AlAs/In0.1875Al0.3125Ga0.5P on GaAs(001); ML-HSE06 + spin-orbit coupling (remark: this method failed a lab check); electron barrier from the first layer into the second: 0.0 eV
Al0.0625Ga0.9375As0.5P0.0625Sb0.4375/Ga0.75In0.25Sb heterostructure, coherently strained to (001)-oriented InAs; ML-HSE06 + spin-orbit coupling (remark: this method failed a lab check); electron barrier from the first layer into the second: 0.3 eV
Hg0.625Mg0.375S0.8125Se0.1875/Al0.5In0.5As heterostructure, coherently strained to (001)-oriented ZnTe; ML-HSE06 + spin-orbit coupling (remark: this method failed a lab check); electron barrier from the first layer into the second: 0.6 eV
GaP0.4375As0.5625/Al0.6875In0.3125As heterostructure, coherently strained to (001)-oriented In0.375Al0.625As; ML-HSE06 + spin-orbit coupling (remark: this method failed a lab check); electron barrier from the first layer into the second: 0.3 eV
AlSb/In0.8125Ga0.1875As on In0.75Al0.25As(001); ML-HSE06 + spin-orbit coupling (remark: this method failed a lab check); electron barrier from the first layer into the second: -1.2 eV
Sn0.0625Ge0.9375/Hg0.0625Zn0.9375S0.0625Se0.9375 heterostructure, coherently strained to (110)-oriented Ge; ML-HSE06 + spin-orbit coupling (remark: this method failed a lab check); electron barrier from the first layer into the second: 0.0 eV
Al0.3125Ga0.6875As/In0.4375Ga0.5625As on Ge(110); ML-HSE06 + spin-orbit coupling (remark: this method failed a lab check); electron barrier from the first layer into the second: -0.5 eV
In0.6875Al0.1875Ga0.125As/Cd0.6875Mg0.3125S0.875Se0.125 heterostructure, coherently strained to (001)-oriented Zn0.5Cd0.5Se; ML-HSE06 + spin-orbit coupling (remark: this method failed a lab check); electron barrier from the first layer into the second: 0.2 eV
In0.3125Al0.6875As0.8125Sb0.1875/Si0.46875Ge0.40625Sn0.125 on AlP(001); ML-HSE06 + spin-orbit coupling (remark: this method failed a lab check); electron barrier from the first layer into the second: -0.1 eV
In0.75Ga0.25As0.6875P0.3125/AlSb0.25P0.75 heterostructure, coherently strained to (001)-oriented AlAs0.55Sb0.45; ML-HSE06 + spin-orbit coupling (remark: this method failed a lab check); electron barrier from the first layer into the second: 0.4 eV
Ge/Ga0.5625Al0.4375As heterostructure, coherently strained to (110)-oriented InP; ML-HSE06 + spin-orbit coupling (remark: this method failed a lab check); electron barrier from the first layer into the second: 0.5 eV
Si0.125Ge0.875/Si0.15625Ge0.84375 on Si(001); ML-HSE06 + spin-orbit coupling (remark: this method failed a lab check); electron barrier from the first layer into the second: 0.0 eV
In0.375Ga0.625As0.8125Sb0.1875/Cd0.0625Mg0.9375S0.4375Se0.5625 heterostructure, coherently strained to (001)-oriented GaSb; ML-HSE06 + spin-orbit coupling (remark: this method failed a lab check); electron barrier from the first layer into the second: 1.1 eV
GaSb/GaSb0.6875As0.3125 heterostructure, coherently strained to (001)-oriented InP; ML-HSE06 + spin-orbit coupling (remark: this method failed a lab check); electron barrier from the first layer into the second: -0.3 eV
GaSb0.125As0.875/MgSe0.1875S0.8125 heterostructure, coherently strained to (001)-oriented GaAs; ML-HSE06 + spin-orbit coupling (remark: this method failed a lab check); electron barrier from the first layer into the second: 0.5 eV
In0.375Al0.25Ga0.375P/Ga0.875Al0.125As heterostructure, coherently strained to (001)-oriented GaAs; ML-HSE06 + spin-orbit coupling (remark: this method failed a lab check); electron barrier from the first layer into the second: -0.2 eV